Surrogate-model predictions for materials that may not exist (not calculations).

We ran ML-HSE06 on a learned potential's paths on Sᵢ diffusion in orthorhombic ordered MgSe₀.₅S₀.₅ (Pmma, No. 51) (path: the easiest) and found that its migration barrier is 0.47 eV. When Mgᵢ diffusion in tetragonal MgSiP₂ (I4̄2d, No. 122) (ion charge: 2, path: the easiest) is calculated with ML-HSE06 on a learned potential's paths, the migration barrier is 0.32 eV. We ran ML-HSE06 on a learned potential's paths on vacancy-mediated Pr self-diffusion in monoclinic Y₃PrSe₆ (P2₁/m, No. 11) (ion charge: 3, path: the easiest) and found that its migration barrier is 1.46 eV. When Teᵢ diffusion in orthorhombic PoBiTe₃ (Pmm2, No. 25) (path: the easiest) is calculated with ML-r2SCAN on a learned potential's paths, the migration barrier is 0.22 eV.